Formula & Theory & Remark & Dielectric constant κ (static) \\
\hline
melt-quenched amorphous TiO2-BaO (40 mol% BaO, balance TiO2) & ML-r2SCAN meta-GGA & a learned potential made the glass & 17.5 \\
melt-quenched amorphous Sb39As29Ga19Sn13 & ML-r2SCAN meta-GGA & a learned potential made the glass & 30.6 \\
melt-quenched amorphous Se28As26Te24Sb22 & ML-r2SCAN meta-GGA & a learned potential made the glass & 25.8 \\
melt-quenched amorphous Si0.6B0.23Sr0.17O0.69N0.69 & ML-r2SCAN meta-GGA & a learned potential made the glass & 7.6 \\